amorphous Si53La37Ag10 oxynitride with 24% N by an ML model of a learned potential → density (d) 4.50 g cm⁻³
Au1 Hf10 Pr3 in Pmmm by ML-r2SCAN meta-GGA → electron-phonon resistivity at 300 K 102 μΩ-cm
Ba1 Cu1 O7 Te2 in Ama2, neutral O vacancy, oxygen-rich environment by ML-r2SCAN meta-GGA → energy of formation 1.98 eV
Ba1 Pb1 Po1 S6 Zr1 in C2/c, (131) slab by ML-r2SCAN meta-GGA → ionisation energy 5.36 eV
Nb, dilute Se solute by ML-r2SCAN meta-GGA → heat of solution ΔH_sol from the pure element -0.81 eV
single-layer SnS₂ on a Rh(111) electrode by ML-r2SCAN+rVV10 with HSE06 band edges (remark: this method failed a lab check) → n-type Schottky barrier 0.43 eV
amorphous As93Ti7 oxide by ML-r2SCAN meta-GGA (remark: a learned potential made the glass) → ΔE_f -1.86 eV/atom
LiSm2RuO6 in P21/c by ML-r2SCAN+U → K_0 130 GPa